{"compound": "a-SiO2/a-HfO2 (oxide layer: 50% Al + 50% Mo)", "method": "ML-DFT-r2SCAN", "remark": "a learned potential made the glass; this method failed a lab check; the HfO2 is largely crystalline", "ΔVT [V]": 0.028}
{"compound": "V3Mn4Si", "space_group": "R-3m, No. 166", "method": "ML-DFT-r2SCAN", "intrinsic resistivity at 300 K [uOhm cm]": 30.1}
{"compound": "SrBiCoRuO6", "space_group": "Pc, No. 7", "method": "ML-r²SCAN+U", "me* [m₀]": 4.5}
{"compound": "La2Au7Sn2", "space_group": "C2/m, No. 12", "method": "ML-DFT-r2SCAN", "estimated bandgap energy [eV]": 0.00}
{"compound": "Zn0.73Si0.18In0.09O1.225 glass", "method": "ML-r²SCAN+rVV10", "remark": "a learned potential made the glass", "Young's modulus E [GPa]": 89}
{"compound": "Sc2BiS", "space_group": "P63/mmc, No. 194", "system": "(21-30) surface plane", "method": "ML-DFT-r2SCAN", "WF [eV]": 3.59}
{"compound": "V2CdNi3O9", "space_group": "P4/mmm, No. 123", "method": "ML-DFT-r2SCAN", "ε(0)": 27.6}
{"compound": "amorphous W72Y16Si12", "method": "ML-DFT-r2SCAN", "remark": "a learned potential made the glass", "E_form [eV/atom]": 0.28}
{"compound": "calcium metagermanate", "space_group": "R-3, No. 148", "system": "H interstitial (H(i))", "method": "an ML model of the study of a defect (r²SCAN, against HSE06's band edges)", "remark": "further charges may be stable", "ΔEf of the defect at midgap under optimal growth conditions for its formation [eV]": 0.73}
{"compound": "silver dimolybdate", "space_group": "P21/c, No. 14", "system": "Mo vacancy hopping, ion charge: 2, path: the easiest", "method": "ML-r²SCAN+U on a learned potential's paths", "migration barrier [eV]": 1.86}
{"compound": "Mo(110) on TaSi2(10−11) (C40 structure)", "method": "ML-r²SCAN+rVV10", "remark": "this method failed a lab check", "work of separation [J/m^2]": 4.32}
{"compound": "yttrium niobate", "space_group": "I41/a, No. 88", "system": "H interstitial (H(i)), at the chemical potential limit most favorable to the defect", "method": "ML-r²SCAN with HSE06 band edges", "remark": "further charges may be stable", "defect formation energy E^f for a mid-gap Fermi level [eV]": 0.94}
{"compound": "a-Ta0.6P0.4O2.5 on top of 4H-SiC", "method": "ML-r²SCAN with hybrid band edges", "remark": "a learned potential made the glass; this method failed a lab check", "conduction-band offset (Ta0.6P0.4O2.5 minus 4H-SiC) [eV]": 1.23}
{"compound": "B3O3N", "space_group": "P63/m, No. 176", "method": "ML-DFT-r2SCAN", "shear modulus μ [GPa]": 58}
{"compound": "PoAg", "space_group": "P4/mmm", "system": "(110) surface", "method": "ML-DFT-r2SCAN", "surface energy σ [J/m^2]": 0.27}
{"compound": "Zn2CON2", "space_group": "P63cm", "method": "ML-r²SCAN+rVV10", "ΔHf [eV/atom]": -0.62}
{"compound": "Hf8Ta17W7", "space_group": "Fm-3m, No. 225", "method": "ML-DFT-r2SCAN", "estimated bandgap energy [eV]": 0.00}
{"compound": "ZnSe/In0.125Al0.625Ga0.25As0.375Sb0.625 on ZnS0.5Te0.5(001)", "method": "ML-HSE06 with spin–orbit coupling", "remark": "this method failed a lab check", "conduction-band offset (In0.125Al0.625Ga0.25As0.375Sb0.625 minus ZnSe) [eV]": 0.28}
{"compound": "ordered HfTe0.5Se0.5", "space_group": "P-6m2, No. 187", "method": "ML-rev-vdW-DF2", "ΔHf [eV/atom]": -0.98}
{"compound": "Mn27Zn13", "space_group": "P1", "system": "(110) surface", "method": "ML-DFT-r2SCAN", "surface energy σ [J/m^2]": 1.53}
{"compound": "Sc3VO7", "space_group": "R3m, No. 160", "method": "ML-r²SCAN+U", "shear modulus μ [GPa]": 46.4}
{"compound": "β-W (100)/monoclinic BiVO4 (010) stack", "method": "ML-r²SCAN+rVV10", "remark": "this method failed a lab check", "work of separation [J/m^2]": 2.77}
{"compound": "ReRh4B4", "space_group": "P42/n, No. 86", "method": "ML-DFT-r2SCAN", "bulk modulus B [GPa]": 276}
{"compound": "Y3Ni2O7", "space_group": "Cmcm, No. 63", "system": "Y–Ni exchange defect, charge: 0", "method": "ML-r²SCAN+U", "energy required to interchange two atoms on nearby lattice sites [eV]": 2.83}